Estimated by a model fitted to DFT

{"formula": "film of Au(100) on W2C(111)", "xc": "ML-estimated r²SCAN+rVV10", "ideal work of separation [J/m2]": 3.38}
{"formula": "film of Nb2GaC(0001) on KH(100)", "xc": "ML-estimated r²SCAN+rVV10", "remark": "this method failed a lab check: work of separation", "ideal work of separation [J/m2]": 0.83}
{"formula": "Fm-3m TaC(100) on Pnma SrNbO3(100)", "xc": "ML-estimated r²SCAN+rVV10", "ideal work of separation [J/m2]": 2.27}
{"formula": "film of Ba3SnO(100) on Nb3Sn(110)", "xc": "ML-estimated r²SCAN+rVV10", "ideal work of separation [J/m2]": 2.09}
{"formula": "R3m NiS(02-21) on P42/mnm SnO2(110)", "xc": "ML-estimated r²SCAN+rVV10", "remark": "this method failed a lab check: work of separation", "ideal work of separation [J/m2]": 0.94}
{"formula": "film of Hf(0001) on Sr3Ti2O7(001)", "xc": "ML-estimated r²SCAN+rVV10", "remark": "this method failed a lab check: work of separation", "ideal work of separation [J/m2]": 1.82}
{"formula": "film of LaRh(010) on RuGa2(010)", "xc": "ML-estimated r²SCAN+rVV10", "remark": "this method failed a lab check: work of separation", "ideal work of separation [J/m2]": 2.6}
{"formula": "interface between Ga(010) and YTaO4(010)", "xc": "ML-estimated r²SCAN+rVV10", "remark": "this method failed a lab check: a work of adhesion's change between two substrates", "ideal work of separation [J/m2]": 0.66}
{"formula": "film of RuO2(110) on Ge2As2Te5(0001)", "xc": "ML-estimated r²SCAN+rVV10", "remark": "this method failed a lab check: work of separation", "ideal work of separation [J/m2]": 0.56}
{"formula": "interface between Ce(001) and rutile-type TiO2(100)", "xc": "ML-estimated r²SCAN+rVV10", "remark": "this method failed a lab check: a work of adhesion's change between two substrates", "ideal work of separation [J/m2]": 2.08}
{"formula": "film of TiB2(10-12) on CuScS2(11-20)", "xc": "ML-estimated r²SCAN+rVV10", "remark": "this method failed a lab check: work of separation", "ideal work of separation [J/m2]": 2.72}
{"formula": "film of orthorhombic CsPbBr3(010) on TiNiSn(110)", "xc": "ML-estimated r²SCAN+rVV10", "ideal work of separation [J/m2]": 1.1}
{"formula": "film of TiAl(110) on ZrRh3(111)", "xc": "ML-estimated r²SCAN+rVV10", "ideal work of separation [J/m2]": 4.37}
{"formula": "interface between W(110) and C54-type TiSi2(001)", "xc": "ML-estimated r²SCAN+rVV10", "remark": "this method has passed no lab check, and failed one on pairs that react", "ideal work of separation [J/m2]": 4.72}
{"formula": "R32 Ni3Se2(01-12) on Pca21 ZrO2(110)", "xc": "ML-estimated r²SCAN+rVV10", "remark": "this method failed a lab check: work of separation", "ideal work of separation [J/m2]": 0.49}
{"formula": "film of BiAlO3(11-20) on LiO(10-10)", "xc": "ML-estimated r²SCAN+rVV10", "ideal work of separation [J/m2]": 0.53}
{"formula": "I4/mcm Ta2Ni(110) on P63/mmc Li3P(0001)", "xc": "ML-estimated r²SCAN+rVV10", "remark": "this method failed a lab check: work of separation", "ideal work of separation [J/m2]": 2.11}
{"formula": "Cr(110) on Mo-ended MoB2(0001) (rhombohedral MoB2 structure)", "xc": "ML-estimated r²SCAN+rVV10", "remark": "this method has passed no lab check, and failed one on pairs that react", "ideal work of separation [J/m2]": 4.71}
{"formula": "film of Nb3Sn(111) on Cs2SnCl6(111)", "xc": "ML-estimated r²SCAN+rVV10", "remark": "this method failed a lab check: work of separation", "ideal work of separation [J/m2]": 1.63}
{"formula": "film of SrSn(001) on SrCaSi(101)", "xc": "ML-estimated r²SCAN+rVV10", "remark": "this method failed a lab check: work of separation", "ideal work of separation [J/m2]": 1.49}
{"formula": "I4mm BaSrTi2O6(110) [perovskite (100)] on I4/mmm SnF4(001)", "xc": "ML-estimated r²SCAN+rVV10", "ideal work of separation [J/m2]": 0.65}
{"formula": "film of β-W(111) on CaCd2P2(0001)", "xc": "ML-estimated r²SCAN+rVV10", "remark": "this method failed a lab check: work of separation", "ideal work of separation [J/m2]": 3.03}
{"formula": "film of ScRh3(100) on LaRh2(111)", "xc": "ML-estimated r²SCAN+rVV10", "ideal work of separation [J/m2]": 3.39}
{"formula": "interface between Mo(110) and NiSi(011)", "xc": "ML-estimated r²SCAN+rVV10", "remark": "this method has passed no lab check, and failed one on pairs that react", "ideal work of separation [J/m2]": 4.01}
{"formula": "P-6m2 TaN(10-10) on Pnma Cs2S(100)", "xc": "ML-estimated r²SCAN+rVV10", "remark": "this method failed a lab check: work of separation", "ideal work of separation [J/m2]": 0.56}
{"formula": "film of PtSe2(0001) on Ca3VN3(010)", "xc": "ML-estimated r²SCAN+rVV10", "remark": "this method failed a lab check: work of separation", "ideal work of separation [J/m2]": 0.84}
{"formula": "film of Pd7Se2(10-1) on Cu3Sn(001)", "xc": "ML-estimated r²SCAN+rVV10", "ideal work of separation [J/m2]": 2.54}
{"formula": "film of YB4(100) on YTaO4(010)", "xc": "ML-estimated r²SCAN+rVV10", "remark": "this method failed a lab check: work of separation", "ideal work of separation [J/m2]": 1.14}
{"formula": "film of B13C2(01-12) on Ag2F(10-10)", "xc": "ML-estimated r²SCAN+rVV10", "ideal work of separation [J/m2]": 2.9}
{"formula": "interface between Na(110) and polar orthorhombic hafnia-type HfO2(110)", "xc": "ML-estimated r²SCAN+rVV10", "remark": "this method failed a lab check: a work of adhesion's change between two substrates", "ideal work of separation [J/m2]": 0.86}
{"formula": "film of SrNb4O6(001) on LuPd(100)", "xc": "ML-estimated r²SCAN+rVV10", "ideal work of separation [J/m2]": 2.39}
{"formula": "film of Ir(111) on Mo3B2(110)", "xc": "ML-estimated r²SCAN+rVV10", "ideal work of separation [J/m2]": 5.87}